Neither calculated nor measured, every value below is a machine-learned model's estimate of what the named method would find. Some random noise has been added.

The estimated r2SCAN functional places the interfacial dopant segregation energy for S at a site normally held by Ge located at the Ge(111)/PdSi boundary (remark: an idealized interface) at -1.74 eV.
We report the estimated r2SCAN minimum segregation energy (interface minus semiconductor interior, at the most favourable site) for Al on a host lattice site where CaGe meets Si(110) (remark: an idealized interface) as about -0.8 eV.
Next is a single Cu interstitial at the boundary between Ge(001) and a film of ZrN (remark: an idealized interface), where estimated r2SCAN puts the interfacial dopant segregation energy at about -1.90 eV.
Turning to the amorphous Zr0.7La0.3O1.85/Si(001) heterointerface hosting one Zr atom in an interstitial position (remark: an idealized interface; a learned potential made the glass), the estimated r2SCAN interface segregation energy amounts to -1.3 eV.
With estimated r2SCAN, the segregation energy (dopant energy at the best interface site minus that inside the semiconductor) for Mo3Ge on Si(110) with the Ru_i defect at the interface (remark: an idealized interface) is about -2.28 eV.
When the amorphous TiZrO4/Ge(001) interface with one Zn atom in place of a host Ge atom (remark: an idealized interface; a learned potential made the glass) is treated with estimated r2SCAN, the segregation energy (energy change on moving the dopant from inside the semiconductor to its most stable interface site) is -0.23 eV.
The entry for C at a site normally held by Si at the interface between Be (hcp) and Si(110) (remark: an idealized interface) records the estimated r2SCAN dopant segregation energy (positive if the dopant prefers the semiconductor interior to every interface site) as -0.9 eV.
According to estimated r2SCAN, the best-site segregation energy for interstitial Pd at the junction of amorphous SiO1.22N0.52 and SiGe(001) (remark: an idealized interface; a learned potential made the glass) equals -0.49 eV.
Within estimated r2SCAN, the segregation energy per atom (most stable interface position minus a position inside the semiconductor) for the Sb_Si substitutional defect at the buried interface of CuAl-covered Si(001) (remark: an idealized interface) comes to about -1.1 eV.
Within estimated r2SCAN, the segregation energy (energy change on moving the dopant from inside the semiconductor to its most stable interface site) for an interstitial Mn atom at the junction of V3Pt (relaxed from COD 1538794) and Ge(110) (remark: an idealized interface) comes to about -2.13 eV.
With estimated r2SCAN, the segregation energy (negative when the best interface site is more stable than a site inside the semiconductor) for an extra Cu atom between lattice sites where amorphous SnO2 meets Si(001) (remark: an idealized interface; a learned potential made the glass) is about -0.6 eV.
Using estimated r2SCAN, we find that the segregation energy (dopant energy at the best interface site minus that inside the semiconductor) for Te at a site normally held by Ge placed at the Ti-on-Ge(001) interface (remark: an idealized interface) is -2.95 eV.
The value we adopt for the estimated r2SCAN solute segregation energy (energy with the dopant at its preferred interface site less that with it in the semiconductor) of N at a site normally held by Si at the interface of Si(110) with an overlayer of V3Ge (remark: an idealized interface) is -2.1 eV.
